Machine-learning estimates, not calculations

## β-Si₃N₄, defect pair of a zinc-for-silicon substitution and an oxygen-for-nitrogen substitution
ML-estimated HSE06 hybrid DFT results
Eb for neutral defects (energy released on pairing): 5.07 eV

## bixbyite In₂O₃, defect pair of a fluorine-for-oxygen substitution and a calcium-for-indium substitution
estimated HSE06 hybrid DFT results
remark: shallow levels aren't counted
E(+/0) - E_VBM: 0.33 eV

## monoclinic ZrO₂, defect pair of a tellurium-for-oxygen substitution and a strontium-for-zirconium substitution
surrogate HSE06 hybrid DFT results
remark: shallow levels aren't counted
E_CBM - E(4+/2+): 3.99 eV

## wurtzite ZnO (space group P63mc), B on Zn's site next to interstitial Li
surrogate HSE06 hybrid DFT results
Eb for n-type limit, EF = Ec (energy released on pairing): -0.22 eV

## wurtzite GaN (space group P6₃mc, #186), defect pair of an yttrium-for-gallium substitution and a manganese-for-gallium substitution
ML-estimated HSE06 hybrid DFT results
remark: shallow levels aren't counted
E(2+/+) - E_VBM: 0.39 eV

## alpha-Al₂O₃ (space group R-3c, #167), defect pair of a magnesium-for-aluminum substitution and a magnesium-for-aluminum substitution
ML-HSE06 hybrid DFT results
Eb for neutral defects (energy released on pairing): 0.46 eV

## HfO2 (space group Pca21), W on Hf's site next to interstitial Li
estimated HSE06 hybrid DFT results
remark: shallow levels aren't counted
E(3-/5-) - E_VBM: 5.64 eV

## 4H-SiC (space group P6₃mc, #186), defect pair of nitrogen at an interstitial site and an antimony-for-silicon substitution
ML-HSE06 hybrid DFT results
Eb for neutral defects (energy released on pairing): 1.58 eV

## HfSiO4 (space group I41/amd), As on Hf's site next to In on Si's site
ML-HSE06 hybrid DFT results
remark: shallow levels aren't counted
E(2+/+) - E_VBM: 0.02 eV

## fluorite-type NiSi₂ (space group Fm-3m, #225), v(Si)-mediated Cu(Si) diffusion
estimated r2SCAN meta-GGA results
migration barrier: 1.67 eV

## hexagonal La2O3 (space group P-3m1), Ga on O's site next to Mg on La's site
ML-estimated HSE06 hybrid DFT results
Eb for Ga(O)⁵⁺ + Mg(La)⁻ → (Ga(O)-Mg(La))⁴⁺ (energy released on pairing): 2.25 eV

## BN (space group F-43m), O on N's site next to W on B's site
ML-estimated HSE06 hybrid DFT results
Eb for O(N)⁺ + W(B)²⁺ → (O(N)-W(B))³⁺ (energy released on pairing): -1.46 eV

## wurtzite AlN (space group P63mc), As on N's site next to Zr on Al's site
ML-predicted HSE06 hybrid DFT results
Eb for n-type limit, EF = Ec (energy released on pairing): 0.69 eV

## anatase (TiO₂), defect pair of copper at an interstitial site and a hafnium-for-titanium substitution
ML-HSE06 hybrid DFT results
remark: shallow levels aren't counted
E(2+/+) - E_VBM: 2.05 eV

## zinc blende Si₀.₅Ge₀.₅, defect pair of manganese at an interstitial site and a phosphorus-for-germanium substitution, ordered alloy phase
ML-HSE06 hybrid DFT results
remark: shallow levels aren't counted
E(+/0) - E_VBM: 0.85 eV

## HfZrO4 (space group Pc), Ca on Hf's site next to Sr on Zr's site, an ordered alloy
ML-HSE06 hybrid DFT results
Eb for neutral defects (energy released on pairing): 0.9 eV

## Si2N2O (space group Cmc21), Al on Si's site next to Se on N's site
ML-HSE06 hybrid DFT results
remark: shallow levels aren't counted
E(+/0) - E_VBM: 0.24 eV

## ceria (CeO2) (space group Fm-3m), Zn on Ce's site next to interstitial Mn
ML-predicted HSE06 hybrid DFT results
remark: shallow levels aren't counted
E(+/0) - E_VBM: 2.31 eV

## MgO (space group Fm-3m), Li on Mg's site next to interstitial Cl
estimated HSE06 hybrid DFT results
Eb for Li(Mg)⁻ + Clᵢ⁻ → (Li(Mg)-Clᵢ)²⁻ (energy released on pairing): 0.09 eV

## α-quartz SiO₂ (space group P3₂21, #154), Cuᵢ migration, 1- charge state
ML-estimated r2SCAN meta-GGA results
migration barrier: 0.2 eV

## cubic Sc₂O₃ (space group Ia-3, #206), defect pair of a titanium-for-scandium substitution and an indium-for-scandium substitution
ML-estimated HSE06 hybrid DFT results
remark: shallow levels aren't counted
E_CBM - E(+/0): 1.68 eV

## zinc-blende GaAs (space group F-43m), As on Ga's site next to Sc on Ga's site
surrogate HSE06 hybrid DFT results
Eb for As(Ga)²⁺ + Sc(Ga)⁰ → (As(Ga)-Sc(Ga))²⁺ (energy released on pairing): 0.04 eV

## GeO2 (space group P3121), Fe migration by the interstitial mechanism, α-quartz, charge 0
ML-predicted r2SCAN meta-GGA results
migration barrier: 0.47 eV

## c-BAs, defect pair of an antimony-for-boron substitution and an arsenic-on-boron antisite
ML-HSE06 hybrid DFT results
remark: shallow levels aren't counted
E(3+/2+) - E_VBM: 0.24 eV